Output of a DFT surrogate for real and hypothetical materials.

| compound | symmetry | case | functional | formation energy [eV] |
|---|---|---|---|---|
| AlCa₂AsO₆ | Fm3̄m, no. 225 | neutral missing O atom (VO), O-rich limit | ML-DFT (r2SCAN) | 4.02 |